Properties predicted by machine learning for materials that may not exist (not first-principles results).

Crystal & Symmetry & Theory & h⁺ polaron binding energy [meV] \\
\hline
PrBS$_3$ & Pna2$_1$, #33 & ML-r2SCAN meta-GGA & 84 \\
MgSc2Te4 & Pnma & ML-r2SCAN+rVV10 and r2SCAN & 23.3 \\
La$_3$NaSnSe$_7$ & P6$_3$, #173 & ML-r2SCAN+rVV10 and r2SCAN & 41 \\
Sr4SnS5 & I4 & ML-r2SCAN+rVV10 and r2SCAN & 102 \\
NaCd$_2$GaSe$_2$S$_2$ & Cm, #8 & ML-r2SCAN+rVV10 and r2SCAN & 46 \\
LaLiPbO$_4$ & P4$_2$/mnm, #136 & ML-r2SCAN meta-GGA & 252 \\
Mg3Zn2Hg4Te9 & Cc & ML-r2SCAN+rVV10 and r2SCAN & 15.5 \\
La3In5O12 & Pcca & ML-r2SCAN meta-GGA & 285 \\
InY$_3$Sc$_4$O$_{12}$ & Pm, #6 & ML-r2SCAN meta-GGA & 267 \\
K$_2$CuVSe$_2$S$_2$ & Fdd2, #43 & ML-r2SCAN+rVV10 and r2SCAN & 55 \\
Cs2Sn2SbIrSe & P213 & ML-r2SCAN meta-GGA & 20.3 \\
BaZnTe₂O₇ & Ama2, #40 & ML-r2SCAN meta-GGA & 251 \\